Estimated by a model fitted to DFT

- Pb(001)/ZrO<sub>2</sub>(111) (baddeleyite type) stack: ML-r2SCAN+rVV10 (remark: this method failed a lab check: a work of adhesion's change between two substrates) work of separation 0.4 J/m²
- CuPd(110)/cubic perovskite-structured SrMoO<sub>3</sub>(110) stack: ML-r2SCAN+rVV10 (remark: this method has passed no lab check, and failed one on pairs that react) work of separation 1.7 J/m²
- Pm-3m TiRu(110) on Cmcm ZrSi(111): ML-r2SCAN+rVV10 work of separation 3.7 J/m²
- I4/mmm NbGa3(001) on Fm-3m Pd(110): ML-r2SCAN+rVV10 work of separation 4.1 J/m²
- orthorhombic Pd<sub>3</sub>Te<sub>2</sub>(010) grown on orthorhombic SrSn(010): ML-r2SCAN+rVV10 work of separation 1.6 J/m²
- rhombohedral NiS(11-20) grown on half-Heusler YPtSb(110): ML-r2SCAN+rVV10 (remark: this method failed a lab check: work of separation) work of separation 1.5 J/m²
- Pca21 HfO2(110) on Pnma Sr3GeO(100): ML-r2SCAN+rVV10 work of separation 1.5 J/m²
- fcc Cu(100) grown on cubic AlAs(110): ML-r2SCAN+rVV10 (remark: this method failed a lab check: work of separation) work of separation 1.7 J/m²
- rhombohedral RbLuSe<sub>2</sub>(11-20) grown on tetragonal Cu<sub>2</sub>S(102): ML-r2SCAN+rVV10 work of separation 0.7 J/m²
- Fm-3m Rh(111) on P-3m1 SrMg2Sb2(0001): ML-r2SCAN+rVV10 (remark: this method failed a lab check: work of separation) work of separation 2.3 J/m²
- orthorhombic Cu<sub>2</sub>GeTe<sub>3</sub>(101) grown on orthorhombic K<sub>2</sub>S<sub>3</sub>(110): ML-r2SCAN+rVV10 (remark: this method failed a lab check: work of separation) work of separation 0.4 J/m²
- Pnma Co2Si(100) on Im-3m Nb(110): ML-r2SCAN+rVV10 work of separation 5.1 J/m²
- D8m W<sub>5</sub>Si<sub>3</sub>(110) grown on monoclinic MgV<sub>2</sub>O<sub>6</sub>(001): ML-r2SCAN+rVV10 (remark: this method failed a lab check: work of separation) work of separation 2.1 J/m²
- cubic Co<sub>2</sub>MnGa(100) grown on tetragonal Ba<sub>2</sub>CaWO<sub>6</sub>(001): ML-r2SCAN+rVV10 (remark: this method failed a lab check: work of separation) work of separation 2.2 J/m²
- tetragonal Mn<sub>2</sub>Au(103) grown on trigonal CaCd<sub>2</sub>P<sub>2</sub>(10-11): ML-r2SCAN+rVV10 (remark: this method failed a lab check: work of separation) work of separation 1.4 J/m²
- cubic MnO(100) grown on cubic C(111): ML-r2SCAN+rVV10 work of separation 1.5 J/m²